Rough figures, taken from calculations and perturbed at random

Vanadium migration by the interstitial mechanism in ZnTe in F-43m (zinc-blende, charge +2, unpaired electrons: 3) was studied in approximate HSE06 (remark: The search reached its limit of time before it had tried every likely hop, so a lower path is likelier than usual), where its three-dimensional migration energy equals 1.86 eV.
Within approximate r2SCAN, the +1 state of K interstitial in BeO in P63mc (wurtzite) is found to have a diffusion barrier (within the (0 0 1) plane) of 1.7 eV.
Interstitial Pt diffusion in Y2O3 in Ia-3 (bixbyite, charge 0) was studied in approximate r2SCAN, where its migration barrier (in all three dimensions) equals 1.42 eV.
Within approximate r2SCAN, Si on Ga moving with a neighbouring V_Ga, q = -2 in GaAs (zinc-blende) is found to have a migration barrier (in all three dimensions) of 2.39 eV.